Estimates, from a fitted model

# ML-estimated lattice contribution to the thermal conductivity [W/(m K)]; ML-estimated highest zone-centre phonon frequency [cm-1]; ML-estimated formation enthalpy [eV/atom]; ML-estimated Hill shear modulus [gigapascals]; ML-estimated atomic volume Ω [Å³/atom]
CuBiSe2: 1.16, 190, -0.31, 19.7, 24.3
Eu$_{2}$Te$_{3}$: 1.33, 138, -1.57, 19.1, 32.5
VSmBi: 5.1, 213, -0.58, 35.7, 24.3
Yb$_{1.96}$Er$_{0.04}$CdS$_{4}$: 3.22, 330, -1.73, 22.9, 24.4
Bi$_{2}$NaCe: 1.39, 157, -0.80, 19.6, 30.8
Ca$_{3}$SbP: 2.04, 270, -1.25, 30.8, 28.4
In$_{0.75}$Ga$_{0.25}$SiPt$_{5}$: 2.31, 335, -0.54, 74, 15.37
Mo$_{0.81}$Co$_{0.9}$Au$_{0.1}$Sb: 3.11, 305, -0.12, 64, 17.02
Zr5AuSb3: 3.70, 254, -0.83, 65, 21.3
CaIn$_{2}$Se$_{4}$ (Fd$\bar{3}$m, No. 227): 1.54, 231, -1.08, 14.9, 27.7
Bi$_{4}$InTe$_{7}$: 0.64, 140, -0.22, 17.3, 33.2
Na$_{2}$SiP$_{2}$: 2.34, 514, -0.54, 16.8, 21.9
SrAs6Ru: 1.74, 286, -0.47, 34.1, 22.0
KSrAs: 1.47, 163, -0.94, 14.8, 33.7
Pr$_{0.97}$La$_{0.03}$AgSb$_{2}$: 2.15, 158, -0.77, 33.8, 25.4
Bi$_{2}$ZnS$_{4}$: 1.21, 327, -0.50, 19.4, 24.5
La$_{0.017}$Nd$_{0.833}$Ru$_{4}$Sb$_{12}$: 1.63, 238, -0.34, 52, 23.4
Hf$_{6}$FeTe$_{2}$: 6.6, 216, -0.54, 65, 20.6
InSnBi3Te7: 0.493, 148, -0.27, 17.2, 32.8
SnSb$_{2}$O$_{4}$: 2.54, 716, -1.51, 24.3, 16.56
CuSnSr (P6$_{3}$/mmc, No. 194): 2.67, 184, -0.42, 27.0, 26.4
Mg$_{2}$BaAs$_{2}$: 5.1, 272, -1.09, 35.9, 26.9
CeOs4Bi12: 1.09, 188, -0.02, 31.3, 26.3
HgNa$_{2}$GeS$_{4}$: 0.72, 427, -0.80, 11.3, 24.0
Se$_{0.95}$S$_{0.05}$ (P3$_{1}$21, No. 152): 1.37, 330, 0.02, 9.9, 27.3
Ca0.9506Mn0.0294Co4Sb12.08: 2.09, 260, -0.22, 53, 22.6
AlBMo$_{0.99}$Te$_{0.01}$: 18.6, 673, -0.45, 149, 11.64
Sr$_{2}$CrP$_{4}$Co$_{4}$Sb$_{2}$: 4.15, 410, -0.68, 55, 17.64
Bi$_{2}$As$_{2}$WSe$_{6}$S$_{2}$: 0.72, 345, -0.28, 17.4, 25.0
AsFeLa: 4.07, 245, -0.93, 37.9, 21.1
NiHf$_{2}$Ge: 7.0, 248, -0.75, 76, 17.11
Cr$_{2}$CaP$_{2}$: 8.0, 379, -0.78, 48.9, 16.28